Estimates, from a fitted model

Columns: ML-estimated energy gap [eV]; ML-estimated Debye temperature [K]
In1.6Ag0.2Se2.8 1.3 180
Ba2ZnO2Cu1.84Sr0.16Te2 1.8 224
Sr0.92CsCa0.08P3O9 7.5 348
orthorhombic BaScAgSe3 (Cmcm) 1.7 227
Li0.58Zn0.42Ga0.2Ge1.8N3 3.5 594
NiSbO3 2.4 450
ReBr5O3 1.7 118
Pm2LiInO5 4.4 401
Mg0.95Hg0.05Cd2ZnSe4 2.3 211
TlBi0.6Sb0.4Se2 0.20 165
Ca2Mg0.1Cu0.9O2Cl2 2.1 347
wurtz-stannite Ag2CdGeSe4 1.4 179
CsVHF7 4.0 176
TbFe0.1Mn0.9O3 1.3 447
Sn0.5Si0.5P2 1.2 329
Rb2.4Cs0.6Sb2Br9 2.5 131
Cu2Hg0.9Be0.1GeSe2S2 1.2 240
NdSeS 1.5 277
Tl2SnBr6 2.8 122
rhombohedral Cs0.06Rb1.94S (R-3m) 2.8 161
Ta2Pd0.8Pt0.2S6 (C2/m) 0.76 239
EuLa2Te4 1.0 179
rhombohedral Te0.96Se0.04O3 (R-3c) 3.1 531
CaFe2P2O7 3.2 479
CuZn2(VO4)2 2.2 437
cubic Cs2PdBr3Cl3 (Fm-3m) 1.7 129
BaNiYSm3S8 1.3 287
monoclinic SnHg2Te2S2 (P2_1/m) 1.1 143
AgCd2AlSe4 (I-42m) 1.8 192
ZrSeO 2.3 365
C0.75Si0.25 3.1 1190
tetragonal Cs0.95K0.05InS2 (I-42d) 3.3 173